Crystal, Space group, Case, Functional, Remark, Formation energy for EF in the middle of the band gap [eV]
SiSeS, "P21/c, No. 14", "Lu_Si, under the most favorable growth conditions for the defect", ML-r2SCAN+rVV10 with HSE06 band edges, further charges may be stable, 1.77
BaTe, Fm-3m, "Y on Ba's site, in the growth that favours it most", ML-r2SCAN+rVV10 with HSE06 band edges, further charges may be stable, -0.60